Machine-learning estimates, not calculations

Task: estimate the ML-r2SCAN+rVV10 result for Pt (100) grown on FeB (210).
Answer: work of separation 4.4 J m⁻²

Task: estimate the ML-r2SCAN+rVV10 result for ZrGe$_{2}$ (001) grown on K$_{3}$Sb (10$\bar{1}$1) (remark: this method failed a lab check: work of separation).
Answer: work of separation 0.6 J m⁻²